compound  space group  functional  low-frequency dielectric constant
Sr6TiO8  Fm-3m  ML-DFT-r2SCAN  20.6